Machine-learning estimates, not calculations

compound, method, remark, work of separation per unit area [J/m2]
P4mm PbTiO3(210)/Pn-3m Cu2O(110), ML-estimated r2SCAN+rVV10, -, 1.6
Ibam Ti6Ge5(011)/Cmc21 Ag5SbS4(010), ML-estimated r2SCAN+rVV10, this method failed a lab check: work of separation, 2.4
F-43m TiNiSn(110)/Pa-3 PtP2(110), ML-estimated r2SCAN+rVV10, -, 3.3
Cmce LaOS(110) on R-3m CdCN2(11-20), ML-estimated r2SCAN+rVV10, -, 0.8
Pm-3m LuMg(100)/P63/mmc Ti2GaN(0001), ML-estimated r2SCAN+rVV10, -, 3
Fm-3m TiN(100)/I-42d CuAlS2(103), ML-estimated r2SCAN+rVV10, this method failed a lab check: work of separation, 1
R-3c AlF3(10-14)/Fm-3m K2SnCl6(110), ML-estimated r2SCAN+rVV10, -, 0.7
Cmcm ScSi(001)/C2/m Sc2Si2O7(110), ML-estimated r2SCAN+rVV10, this method failed a lab check: work of separation, 1
P6322 Ni3N(0001)/F-43m AlP(111)A, ML-estimated r2SCAN+rVV10, this method failed a lab check: work of separation, 3
Cmcm ScSi(001)/Pm-3m HfRu(110), ML-estimated r2SCAN+rVV10, -, 3.1
C2/m BiS2(10-1) on I4/mmm Ba2ZrO4(001), ML-estimated r2SCAN+rVV10, -, 0.9
Immm CsO(010)/P63mc CdSe(0001)A, ML-estimated r2SCAN+rVV10, -, 0.6